Surrogate-model predictions

- ilmenite-type MgTiO3 (10−14) with a Sn (100) overlayer: ML-r2SCAN+rVV10 (remark: this method failed a lab check: a work of adhesion's change between two substrates) work of interfacial separation per unit area 0.48 J m-2
- I-42d CuPN2(110) on Pna21 MgGeN2(100): ML-r2SCAN+rVV10 interface separation energy 2.07 J m-2
- ScAl3 (111)/Si2N2O (100): ML-r2SCAN+rVV10 (remark: this method failed a lab check: work of separation) interface separation energy 2.88 J m-2
- CoAl (100)/YCuO2 (10-10): ML-r2SCAN+rVV10 (remark: this method failed a lab check: work of separation) interface separation energy 2.31 J m-2
- AuZn (111)/TiB (101): ML-r2SCAN+rVV10 interface separation energy 3.42 J m-2
- PdHg (111)/RuAl (110): ML-r2SCAN+rVV10 interface separation energy 2.92 J m-2
- wurtzite-type GaN (10−10) with a Pt (111) overlayer: ML-r2SCAN+rVV10 (remark: this method failed its lab check) work of interfacial separation per unit area 2.36 J m-2
- LaZn5 (0001)/TiAl (001): ML-r2SCAN+rVV10 interface separation energy 3.72 J m-2
- PaIr3 (100)/BaNbO3 (110): ML-r2SCAN+rVV10 interface separation energy 2.32 J m-2
- CoGa (111)/Au (111): ML-r2SCAN+rVV10 interface separation energy 2.88 J m-2
- NiAl (110)/trigonal La2O3 (01-11): ML-r2SCAN+rVV10 (remark: this method failed a lab check: work of separation) interface separation energy 1 J m-2
- RuAl (111)/PaN (100): ML-r2SCAN+rVV10 interface separation energy 4.7 J m-2